ML estimates for known or invented materials.

PbI2 monolayer/CoSi2(111) interface; ML-r2SCAN+rVV10; unrelaxed separation energy per unit area 0.25 J m-2
MnNTa(001) slab (space group P4/nmm); ML-r2SCAN+rVV10; workfunction 3.09 eV